Properties predicted by machine learning for real and hypothetical materials (not first-principles results).

ML-r²SCAN run on GaAl12 (R-3) finished: Drude plasma energy ħΩ_p = 8.95 eV
ML-r2SCAN+rVV10 run on Ti3Cu3Sb4 (P63/mmc) finished: Drude plasma energy ħΩ_p = 1.91 eV
ML-r²SCAN run on tetragonal Ca6Cu19Sn28Rh9Au3 (P-4m2, #115) finished: Drude plasma energy ħΩ_p = 3.79 eV
ML-r²SCAN run on tetragonal TaCrAs (P4/nmm, #129) finished: Drude plasma energy ħΩ_p = 2.58 eV
ML-r²SCAN run on tetragonal TiNb8Cr3Ru3W (P42/mmc, #131) finished: Drude plasma energy ħΩ_p = 3.84 eV
ML-r²SCAN run on trigonal SrMgIrO6 (P312, #149) finished: Drude plasma energy ħΩ_p = 0.67 eV
ML-r²SCAN run on orthorhombic CaGd4Ni4Te3Ir2 (Cmcm, #63) finished: unscreened plasma frequency ωp from the r²SCAN functional = 2.32 eV
ML-r²SCAN run on triclinic Cu3Tc15Sb3Pd5Ru3 (P-1, #2) finished: Drude plasma energy ħΩ_p = 2.78 eV